Estimates, from a fitted model

compound | ML-estimated band gap energy [eV]
Sb₀.₈As₀.₂SiBr: 1.6
K₂.₇₆Rb₀.₂₄V₃Bi₂O₁₂: 2.6
TlLuTe₂: 1.0
MoScBi₂O₆: 1.2
AuRbSr₄O₈: 2.4
orthorhombic CuBr₂O₆ (Pbca): 2.8
Ag₀.₈₅Au₀.₁₅Br: 2.3
CaIr4Cl2Ge4: 1.1
Ti₀.₈₇Mg₀.₁₃O₂: 3.2
CuNbMn₂S₄: 1.5
Ag₂CdTe₂O₆: 3.2
Cu₂As₄O₁₁: 2.6
MgZnSeO: 3.3
orthorhombic SrCaGe₀.₉Si₀.₁O₄ (Pna2₁): 5.3
Gd₀.₃Mn₁.₇O₂.₂₈N₀.₆₆: 2.1
Si₀.₆Ce₁.₄N₃H: 2.6
TeS2Br2N2: 2.1
Al₁₂O₁₉Sr: 7.6
Cs₂AgBi₀.₇Sb₀.₃Br₆: 2.1
MoH₂S₄: 2.1
ZnErRbSe₃: 2.5
Cs₂.₈₈K₀.₁₂Nb₂Ag₃S₈: 2.4
GaTe0.8Se0.2: 1.5
Ga₀.₉Al₀.₁CuS₂: 2.5
LaKS₄: 2.5
GaN₀.₉₉₉₉C₀.₀₀₀₁: 3.4
BeGeO₃: 5.9
CsPr₀.₈Tl₁.₂Ag₃Se₅: 1.1
Li₀.₉₂Na₀.₀₈OH: 6.2
Tm₂GdAs₃O₁₂: 5.5
orthorhombic Gd₀.₅₅Bi₀.₄₅FeO₃ (Pnma): 1.9
TaPdYO₆: 2.0